Machine-learning estimates, not calculations

With estimated r2SCAN+rVV10, we obtain for I4/mcm Nb5Si3(110) on Fm-3m SnTe(110) (remark: this method failed a lab check: work of separation) an interface separation energy of 2.5 J m⁻².

With estimated r2SCAN+rVV10, we obtain for Cs₂P₃(111) with a MgF₂(110) overlayer an interface separation energy of 0.4 J m⁻².

Calculations on Ho₂O₂Se(0001) with a ZrRu(110) overlayer with estimated r2SCAN+rVV10 (remark: this method failed a lab check: work of separation) yield an interface separation energy of 2 J m⁻².

Calculations on Pm-3m TmAu(111) on Pmmn Cu3Sn(100) with estimated r2SCAN+rVV10 yield an interface separation energy of 2.4 J m⁻².

Calculations on Nd₂O₃(0001) with a LaNbO₄(110) overlayer with estimated r2SCAN+rVV10 yield an interface separation energy of 1.2 J m⁻².

With estimated r2SCAN+rVV10, we obtain for WC(101̄0) with a Co₂FeAl(111) overlayer an interface separation energy of 4.6 J m⁻².

With estimated r2SCAN+rVV10, we obtain for P42/mnm TaO2(100) on Pmmn TaNi3(001) an interface separation energy of 2 J m⁻².

With estimated r2SCAN+rVV10, we obtain for P63mc MoN(10-10) on Pm-3m PdCu3(100) an interface separation energy of 3.1 J m⁻².

Calculations on Sr(001) on TaSi2(10−11) (C40 structure) with estimated r2SCAN+rVV10 (remark: this method has passed no lab check, and failed one on pairs that react) yield a work of interfacial separation per unit area of 1.9 J m⁻².

With estimated r2SCAN+rVV10, we obtain for I41/amd Mo2N(001) on Im-3m Fe(110) an interface separation energy of 3.8 J m⁻².

With estimated r2SCAN+rVV10, we obtain for KF(100) with a Ta₃AlC₂(0001) overlayer (remark: this method failed a lab check: work of separation) an interface separation energy of 0.4 J m⁻².

With estimated r2SCAN+rVV10, we obtain for Na₂S(111) with a Ni₃N(0001) overlayer (remark: this method failed a lab check: work of separation) an interface separation energy of 0.8 J m⁻².

With estimated r2SCAN+rVV10, we obtain for Be(0001) on MoB2(01−12) (rhombohedral MoB2 structure) (remark: this method has passed no lab check, and failed one on pairs that react) a work of interfacial separation per unit area of 3.3 J m⁻².

With estimated r2SCAN+rVV10, we obtain for HfSe₃(101̄) with a Gd₃NbO₇(100) overlayer an interface separation energy of 0.9 J m⁻².

With estimated r2SCAN+rVV10, we obtain for YSi(111) with a PrCd(100) overlayer an interface separation energy of 1.8 J m⁻².

With estimated r2SCAN+rVV10, we obtain for ZrB₂(101̄1) with a TaB(001) overlayer an interface separation energy of 7.1 J m⁻².

With estimated r2SCAN+rVV10, we obtain for GaP(100) with a Nb₃Sn(111) overlayer (remark: this method failed a lab check: work of separation) an interface separation energy of 3 J m⁻².

Calculations on WSi₂(110) with an InTe(111) overlayer with estimated r2SCAN+rVV10 yield an interface separation energy of 1.9 J m⁻².

Calculations on HfC(100) with a Pd₁₃Te₃(100) overlayer with estimated r2SCAN+rVV10 yield an interface separation energy of 3.2 J m⁻².

With estimated r2SCAN+rVV10, we obtain for Nb(110) with a Ta₂Si(112) overlayer an interface separation energy of 4.4 J m⁻².

With estimated r2SCAN+rVV10, we obtain for NbP(103) with a WN(0001) overlayer an interface separation energy of 4.6 J m⁻².

Calculations on Pd(111) with a Hf₅Ge₃(101̄1) overlayer with estimated r2SCAN+rVV10 yield an interface separation energy of 4.5 J m⁻².

With estimated r2SCAN+rVV10, we obtain for R3m MoS2(0001) on Ibam Ba2ZnAs2(010) an interface separation energy of 0.5 J m⁻².

Calculations on tetragonal ZrO₂(100) with a Ni₂In₃(101̄0) overlayer with estimated r2SCAN+rVV10 (remark: this method failed a lab check: work of separation) yield an interface separation energy of 1.2 J m⁻².